All values below are estimates from a machine-learned model of what the named method would give, not calculations or measurements. Some random noise has been added.

Density functional theory with surrogate r2SCAN+rVV10 puts the relaxed interfacial work of separation for the Cr(110)/SrF₂(111) (fluorite structure) interface with an amount of fluorine equivalent to 0.39 ML (remark: this method failed a lab check: a work of adhesion's change between two substrates) at 0.5 J/m2.
Note on the Ir(001)-on-YVO₄(100) (zircon structure) interface carrying zirconium impurities at 9.0e14 cm⁻² (remark: not checked against measurements): relaxed separation work with surrogate r2SCAN is about 1.6 J/m2.
The short answer is that the surrogate r2SCAN work of adhesion (energy per area to part the interface into relaxed surfaces, leaving the impurity where the energy is lower) for the TiN(001)/CaF₂(110) (fluorite structure) interface after the addition of manganese at a coverage of 0.11 ML (remark: not checked against measurements) is 0.84 J/m2.
What does surrogate r2SCAN give for the work of separation of GeO₂(110) (rutile structure) covered first with 4.2e14 hydrogen atoms per square centimetre and then with Os(0001) (remark: not checked against measurements)? 0.07 J/m2.
Result for Al₃Sc(111) on Ti-terminated TiB₂(0001) (aluminium diboride structure) with 1.9 silicon atoms per square nanometre where the two meet (remark: this method has passed no lab check, and failed one on pairs that react), surrogate r2SCAN+rVV10 level, relaxed work of separation: 3.4 J/m2.
Going by surrogate r2SCAN+rVV10, the relaxed separation energy per unit area for Hf-terminated SrHfO₃(010) (orthorhombic perovskite structure) coated with Pt(001), with 10.5 atoms/nm² of carbon at the boundary (remark: this method failed a lab check: a work of adhesion's change between two substrates) should be 1.83 J/m2.
For reference, the surrogate r2SCAN relaxed adhesion energy (work per area to split the interface, minimized over which surface keeps the impurity) for the Nb(110)/TiN(110) (rock salt structure) interface with 0.18 ML of aluminum (remark: not checked against measurements) is about 3.4 J/m2.
The table lists the surrogate r2SCAN work of separation after relaxation for the Cr(110)/LaOBr(001) (matlockite structure) stack with chromium at 11.6 atoms per nm² between the layers (remark: not checked against measurements) as 0.5 J/m2.
Method: surrogate r2SCAN; property: work of separation (relaxed separated slabs minus the joined interface, per unit area, with the impurity on its preferred side); structure: the Co(0001)/TiO2-terminated SrTiO₃(001) (cubic perovskite structure) interface with carbon at an areal density of 14.5 nm^-2 (remark: not checked against measurements); value: about 0.5 J/m2.
In this work, the impurity-modified work of separation for Ru(0001) on O-terminated PdCoO₂(0001) (delafossite structure) with oxygen at a dose of 1.0e15 cm^-2 between them (remark: this method has passed no lab check, and failed one on pairs that react) at the surrogate r2SCAN+rVV10 level is 0.2 J/m2.
The surrogate r2SCAN prediction for the work of separation (relaxed, with the impurity staying on whichever surface gives the lower energy) of a layer of Ga(010) on a substrate of CoSi(001) (FeSi structure) with zirconium at a dose of 6.3e14 cm^-2 sandwiched between them (remark: not checked against measurements) is 2.51 J/m2.
Method: surrogate r2SCAN+rVV10; property: interfacial work of separation (both surfaces relaxed, impurity retained by the one that binds it more strongly); structure: the Pt(111)/ZrO₂(001) (tetragonal zirconia structure) stack with silicon at an areal density of 7.7 nm^-2 between the layers (remark: this method failed a lab check: a work of adhesion's change between two substrates); value: 1.5 J/m2.
As for Pd(001)/BaO-terminated BaTiO₃(001) (cubic perovskite structure) with hydrogen at a dose of 6.3e14 cm^-2 between film and substrate (remark: this method failed a lab check: a work of adhesion's change between two substrates), the relaxed work of separation (impurity left on the energetically preferred surface) with surrogate r2SCAN+rVV10 comes out at 1.1 J/m2.
Modelling SiC(112̄0) (4H structure) covered first with carbon at an areal density of 12.1 nm^-2 and then with Al₃Sc(111) (remark: this method failed its lab check) with surrogate r2SCAN+rVV10, one finds that the work of separation is about 2.53 J/m2.
The table lists the surrogate r2SCAN relaxed work of separation (impurity left on the energetically preferred surface) for CeO₂(111) (fluorite structure) covered first with carbon at an areal density of 11.2 nm^-2 and then with Ir(111) (remark: not checked against measurements) as 1.38 J/m2.
